Machine-learning estimates, not calculations

AuSn(0001) [P63/mmc]/potassium uranate (001) [I4/mmm] stack
functional: ML-estimated r2SCAN+rVV10
remark: this method failed a lab check: work of separation
interface separation energy: 0.3 J/m²

chromium tetraboride (001) [Pnnm]/Te2SO7(110) [Pmn21] stack
functional: ML-estimated r2SCAN+rVV10
remark: this method failed a lab check: work of separation
interface separation energy: 1.8 J/m²

TiIr3(111) [Pm-3m]/tellurium trioxide (0001) [R-3c] stack
functional: ML-estimated r2SCAN+rVV10
remark: this method failed a lab check: work of separation
interface separation energy: 4.7 J/m²

Co2MnSi(211) [Fm-3m]/iron(100) [Im-3m] stack
functional: ML-estimated r2SCAN+rVV10
interface separation energy: 4.2 J/m²

dititanium nitride (111) [P42/mnm]/Pt2Ge(10-10) [P-62m] stack
functional: ML-estimated r2SCAN+rVV10
interface separation energy: 4.4 J/m²

copper(111) [Fm-3m]/Cu6Sn5(001) [C2/c] stack
functional: ML-estimated r2SCAN+rVV10
interface separation energy: 2.4 J/m²

ThCu2P2(0001) [P-3m1]/Ba2ZnBi2(110) [Ibam] stack
functional: ML-estimated r2SCAN+rVV10
interface separation energy: 0.8 J/m²

nickel(001) deposited on anti-rutile-structured dititanium nitride (111)
functional: ML-estimated r2SCAN+rVV10
remark: this method has passed no lab check, and failed one on pairs that react
work of interfacial separation per unit area: 4 J/m²

diplatinum silicide (100) [I4/mmm]/gold(111) [Fm-3m] stack
functional: ML-estimated r2SCAN+rVV10
interface separation energy: 2.5 J/m²

ruthenium aluminide (111) [Pm-3m]/nickel(111) [Fm-3m] stack
functional: ML-estimated r2SCAN+rVV10
interface separation energy: 4.3 J/m²

strontium(001) deposited on matlockite-structured lanthanum oxychloride (001)
functional: ML-estimated r2SCAN+rVV10
remark: this method failed a lab check: a work of adhesion's change between two substrates
work of interfacial separation per unit area: 0.4 J/m²

R-3m Ti5Al2C3(0001) on Cmcm ZrSi(010)
functional: ML-estimated r2SCAN+rVV10
interface separation energy: 4.1 J/m²

LiPb(11-20) [R-3m]/AuSn(0001) [P63/mmc] stack
functional: ML-estimated r2SCAN+rVV10
interface separation energy: 1.7 J/m²

Pm-3m BaNbO3(100) on I41md NbAs(001)
functional: ML-estimated r2SCAN+rVV10
interface separation energy: 3.1 J/m²

iron(110) [Im-3m]/lead sulfide (100) [Fm-3m] stack
functional: ML-estimated r2SCAN+rVV10
remark: this method failed a lab check: work of separation
interface separation energy: 2.2 J/m²

beryllium(0001) deposited on MnP-structured nickel germanide (011)
functional: ML-estimated r2SCAN+rVV10
remark: this method has passed no lab check, and failed one on pairs that react
work of interfacial separation per unit area: 2 J/m²

titanium disulfide (0001) [P-3m1]/tin monosulfide (100) [Pnma] stack
functional: ML-estimated r2SCAN+rVV10
interface separation energy: 0.5 J/m²

P6/mmm YCo5(0001) on Pn-3m Cu2O(110)
functional: ML-estimated r2SCAN+rVV10
remark: this method failed a lab check: work of separation
interface separation energy: 2.4 J/m²

P-62m Pd2Si(11-21) on Pnnm CrB4(001)
functional: ML-estimated r2SCAN+rVV10
interface separation energy: 3.2 J/m²

niobium diantimonide (10-1) [C2/m]/molybdenum dioxide (001) [P42/mnm] stack
functional: ML-estimated r2SCAN+rVV10
interface separation energy: 1.1 J/m²

FeNi(101) [P4/mmm]/boron nitride (0001) [P63/mmc] stack
functional: ML-estimated r2SCAN+rVV10
remark: this method failed a lab check: work of separation
interface separation energy: 1 J/m²

potassium telluride (110) [Fm-3m]/calcium sulfide (100) [Fm-3m] stack
functional: ML-estimated r2SCAN+rVV10
interface separation energy: 0.4 J/m²

P21/m NbSe3(001) on P4/nmm ZrSiSe(001)
functional: ML-estimated r2SCAN+rVV10
interface separation energy: 0.3 J/m²

Nb2AlC(0001) [P63/mmc]/molybdenum disilicide (001) [I4/mmm] stack
functional: ML-estimated r2SCAN+rVV10
interface separation energy: 4.8 J/m²

dimolybdenum nitride (001) [I41/amd]/manganese aluminum (001) [P4/mmm] stack
functional: ML-estimated r2SCAN+rVV10
interface separation energy: 3.5 J/m²

P63/mmc Ru(0001) on Pnma Cr3C2(001)
functional: ML-estimated r2SCAN+rVV10
interface separation energy: 5.3 J/m²

dysprosium dihydride (111) [Fm-3m]/cadmium fluoride (111) [Fm-3m] stack
functional: ML-estimated r2SCAN+rVV10
remark: this method failed a lab check: work of separation
interface separation energy: 2.2 J/m²

titanium nitride (001) deposited on MnP-structured nickel monosilicide (011)
functional: ML-estimated r2SCAN+rVV10
remark: this method has passed no lab check, and failed one on pairs that react
work of interfacial separation per unit area: 1.7 J/m²

dititanium oxide (10-10) [P-3m1]/hafnium carbide (100) [Fm-3m] stack
functional: ML-estimated r2SCAN+rVV10
interface separation energy: 3.4 J/m²

alumina(100) [C2/m]/aluminum antimonide (110) [F-43m] stack
functional: ML-estimated r2SCAN+rVV10
interface separation energy: 0.2 J/m²

LuIr2(100) [Fd-3m]/lanthanum aluminate (01-12) [R-3c] stack
functional: ML-estimated r2SCAN+rVV10
remark: this method failed a lab check: work of separation
interface separation energy: 2.6 J/m²

hafnium(10-10) [P63/mmc]/lanthanum oxysulfide (0001) [P-3m1] stack
functional: ML-estimated r2SCAN+rVV10
remark: this method failed a lab check: work of separation
interface separation energy: 1.9 J/m²